All values below are estimates from a machine-learned model of what the named method would give, not calculations or measurements. Some random noise has been added.

What does ML-r2SCAN+rVV10 give for the work of separation after relaxation of Cu (001) in contact with ζ-Fe2N-type Mo$_{2}$C (111) across an interface containing F at an areal density of 2.0 nm^-2 (remark: this method has passed no lab check, and failed one on pairs that react)? 2.5 J/m².
Applied to the interface between Nb (110) and Si-terminated X1 oxyorthosilicate-type La$_{2}$SiO$_{5}$ (010) containing 8.1e14 atoms/cm² of F (remark: this method failed a lab check: a work of adhesion's change between two substrates), ML-r2SCAN+rVV10 gives the work of separation (relaxed, with the impurity staying on whichever surface gives the lower energy) as about 1.23 J/m².
ML-r²SCAN | Ag (111) bonded to pseudobrookite-type Ta$_{3}$N$_{5}$ (110) with 0.88 ML of Al in between (remark: not checked against measurements) | work of separation (relaxed separated slabs minus the joined interface, per unit area, with the impurity on its preferred side) | 1.08 J/m²
For C40-type VSi$_{2}$ (11-21) coated with Ag (111), with H at 1.9 atoms per nm² at the boundary (remark: this method has passed no lab check, and failed one on pairs that react), the relaxed interfacial work of separation expected from ML-r2SCAN+rVV10 is 2.00 J/m².
The predicted impurity-modified work of separation for Ag (111) deposited over 2.8 atoms of S per square nanometre on TaN (001) (rock salt type) (remark: this method has passed no lab check, and failed one on pairs that react), using ML-r2SCAN+rVV10, is 1.4 J/m².
The work of adhesion (energy per area to part the interface into relaxed surfaces, leaving the impurity where the energy is lower) obtained with ML-r2SCAN+rVV10 for Ni (001) on matlockite-type BiOCl (001) with H at 11.9 atoms per nm² between them (remark: this method failed a lab check: a work of adhesion's change between two substrates) is 0.6 J/m².
Within the ML-r2SCAN+rVV10 approximation, the separation energy per unit area (after relaxation, impurity kept on the side that minimizes the energy) for the Rh (111)/TiO$_{2}$ (110) (rutile type) interface with 7.8 atoms of S per square nanometre (remark: this method failed a lab check: a work of adhesion's change between two substrates) takes the value 0.6 J/m².
Result for the Ce (111)/rock salt-type ZrC (001) junction incorporating 8.1 atoms/nm² of B (remark: this method has passed no lab check, and failed one on pairs that react), ML-r2SCAN+rVV10 level, separation energy per unit area (after relaxation, impurity kept on the side that minimizes the energy): 2.8 J/m².
We report the ML-r²SCAN relaxed separation work (lower of the values for leaving the impurity on the film or on the substrate) for orthorhombic perovskite-type LaScO$_{3}$ (100) coated with Co (0001), with P at an areal density of 4.4 nm^-2 at the boundary (remark: not checked against measurements) as 0.76 J/m².
For reference, the ML-r²SCAN relaxed separation energy per unit area for the Y (0001)/rock salt-type HfC (001) stack with 2.8e14 O atoms per square centimetre between the layers (remark: not checked against measurements) is 2.16 J/m².
The interfacial work of separation for B-type pentoxide-type Ta$_{2}$O$_{5}$ (100) coated with Sn (100), with 6.6e14 atoms/cm² of P at the boundary (remark: not checked against measurements), according to ML-r²SCAN, is 0.2 J/m².
Question: For RuAl (110) on ruthenium diboride-type RuB$_{2}$ (210) with a sheet density of 5.1e14 H atoms per cm² where the two meet (remark: not checked against measurements), what is the work of separation in ML-r²SCAN? Answer: 2.77 J/m².
What does ML-r²SCAN give for the relaxed work of adhesion of Cr (110)/TiSi-terminated Mn5Si3-type Ti$_{5}$Si$_{3}$ (10-11) with 0.80 ML of H between film and substrate (remark: not checked against measurements)? 2.5 J/m².
